formula & symmetry & system & method & remark & result \\
\hline
Ca6RhN5 & Cmcm & - & ML-r2SCAN & - & CBM effective mass 4.5 m_e \\
Sc3NO6 & C2 & - & ML-r2SCAN & - & ε∞ (r2SCAN) 4.22 \\
crystalline Ni3Ir on amorphous HfO2 with 7 O/nm² between them & - & - & ML-r2SCAN & a learned potential made the glass; this method failed a lab check & effective workfunction Φ_eff 5.83 eV \\
GdGaSi (101) & I4_1md & - & ML-r2SCAN & - & surface formation energy 1.11 J/m^2 \\
Sc6Ge5 (010) & Ibam & - & ML-RPBE & - & ΔE_N (RPBE) -1.42 eV \\
ErMn3Si2 & Imma & - & ML-r2SCAN & - & ħω_p 1.96 eV \\
Cu3Nb7O19 & P6_3/m & copper interstitial migration, ion charge: 3, path: the easiest & ML-HSE06 on a learned potential's paths & - & migration barrier 0.57 eV \\
ScAl17Ga6Si2O40 & C2/m & - & ML-HSE06 & - & predicted E_gap 5.86 eV \\
SrSc2Be3CuS2O5 & P-1 & - & ML-HSE06 & - & clamped-ion dielectric permittivity ε(∞) 4.61 \\
SrPd2Ge2 & I4/mmm & (105) surface & ML-r2SCAN & - & E_vac − EF 3.26 eV \\
MgAl2Se4(0001) [R-3m] on a BaO2(001) [I4/mmm] substrate & - & - & ML-r²SCAN+rVV10 with HSE06 band edges & - & valence band offset of MgAl2Se4 with respect to BaO2 0.36 eV \\
ZnInF5·7H2O & P-1 & - & ML-r²SCAN+rVV10 & - & hole effective mass 12.6 m_e \\